These calculated values have been blurred a little, so none is exact

Crystal  Case  Functional  Remark  Result
ferroelectric orthorhombic HfO2  La in place of one Hf atom paired with a Mg atom occupying a Hf site  approximate HSE06  -  location of ε(0/-1) above the valence band edge 0.78 eV
sapphire (Al2O3)  F atom occupying an O site paired with a missing Al atom  approximate HSE06  v_Al can rearrange into a lower defect  binding energy associated with F_O(+1) + v_Al(-2) → F_O–v_Al(-1) 1.74 eV